Machine-learning estimates, not calculations

Q: What does ML-r²SCAN+rVV10 give for the Sr (111)/LaPO4 (010) (monazite structure) interface (remark: this method failed a lab check: a work of adhesion's change between two substrates)?
A: The interface separation energy is 0.59 J/m².

Q: What does ML-r²SCAN+rVV10 give for Fm-3m La(111) on Pnma Pt3Ge2(100)?
A: The work of separation per unit area is 3.96 J/m².

Q: What does ML-r²SCAN+rVV10 give for face-centered cubic Au (111) deposited on orthorhombic ZrSi (001)?
A: The work of separation per unit area is 2.74 J/m².

Q: What does ML-r²SCAN+rVV10 give for cubic Ti2C (111) deposited on orthorhombic BiTi8O7 (010)?
A: The work of separation per unit area is 3.39 J/m².

Task: estimate the ML-r²SCAN+rVV10 result for Cmcm Pd3S(111) on P6/mmm La10Si8O3(10-10).
Answer: work of separation per unit area 3.31 J/m²

Task: estimate the ML-r²SCAN+rVV10 result for orthorhombic Au2O3 (010) deposited on orthorhombic GeSe (100).
Answer: work of separation per unit area 1.74 J/m²

Q: What does ML-r²SCAN+rVV10 give for P2/c ScNbO4(010) on I-42d AgInS2(101)?
A: The work of separation per unit area is 0.55 J/m².

Q: What does ML-r²SCAN+rVV10 give for Fd-3m YPt2(110) on Pm-3m HfRu(110)?
A: The work of separation per unit area is 3.92 J/m².

Task: estimate the ML-r²SCAN+rVV10 result for cubic ScSe (100) deposited on monoclinic NdS2 (100) (remark: this method failed a lab check: work of separation).
Answer: work of separation per unit area 1.47 J/m²

Q: What does ML-r²SCAN+rVV10 give for cubic YMg (111) deposited on trigonal CaMg2Sb2 (0001) (remark: this method failed a lab check: work of separation)?
A: The work of separation per unit area is 1.62 J/m².

Q: What does ML-r²SCAN+rVV10 give for CsCl-type VTc (110) deposited on cubic ScB12 (110)?
A: The work of separation per unit area is 5.43 J/m².

Q: What does ML-r²SCAN+rVV10 give for P21/m Ir4Si5(100) on Fd-3m LiZn(110)?
A: The work of separation per unit area is 2.47 J/m².

Q: What does ML-r²SCAN+rVV10 give for rhombohedral RbTbS2 (10-14) deposited on trigonal Te (10-10)?
A: The work of separation per unit area is 0.34 J/m².

Task: estimate the ML-r²SCAN+rVV10 result for hexagonal close-packed Lu (10-10) deposited on cubic TiN (100).
Answer: work of separation per unit area 2.56 J/m²

Q: What does ML-r²SCAN+rVV10 give for tetragonal Hf3Si2 (100) deposited on hexagonal YCu5 (0001)?
A: The work of separation per unit area is 3.51 J/m².

Q: What does ML-r²SCAN+rVV10 give for orthorhombic ZrTe5 (010) deposited on rhombohedral Th3N4 (0001) (remark: this method failed a lab check: work of separation)?
A: The work of separation per unit area is 0.46 J/m².